Machine-learning estimates, not calculations

[ML-predicted hybrid DFT (HSE06)] baddeleyite (zirconia), (B_Zr–Ca_Zr) defect complex: pair binding energy (neutral defects, energy released on pairing) = 1.45 eV
[ML-estimated hybrid DFT (HSE06)] cubic gallium phosphide, (Be_Ga–C_P) defect complex: pair binding energy (Be_Ga (q = -1) + C_P (q = -1) -> (Be_Ga-C_P) (q = -2), energy released on pairing) = -0.64 eV
[ML-predicted hybrid DFT (HSE06)] diamond cubic silicon, (C_i–Na_i) defect complex: pair binding energy (Fermi energy at the conduction band edge, energy released on pairing) = 1.12 eV
[ML-hybrid DFT (HSE06)] zinc-blende silicon carbide, (C_Si–Cl_C) defect complex: pair binding energy (Fermi energy at mid-gap, energy released on pairing) = 1.85 eV
[ML-predicted hybrid DFT (HSE06)] zinc-blende gallium arsenide in F-43m, (Cu_Ga–N_i) defect complex: pair binding energy (Fermi energy at the conduction band edge, energy released on pairing) = -0.34 eV
[ML-estimated hybrid DFT (HSE06)] zinc-blende SiGe in F-43m, vacancy of Si next to interstitial Be, an ordered alloy: pair binding energy (Fermi energy at mid-gap, energy released on pairing) = 2.06 eV
[surrogate hybrid DFT (HSE06)] α-gallium nitride, (H_i–Ni_i) defect complex: pair binding energy (H_i (q = +1) + Ni_i (q = +2) -> (H_i-Ni_i) (q = +3), energy released on pairing) = -0.9 eV
[estimated hybrid DFT (HSE06)] monoclinic hafnium oxide in P21/c, (Mo_Hf–Y_Hf) defect complex: pair binding energy (Mo_Hf (q = -1) + Y_Hf (q = -1) -> (Mo_Hf-Y_Hf) (q = -2), energy released on pairing) = -0.19 eV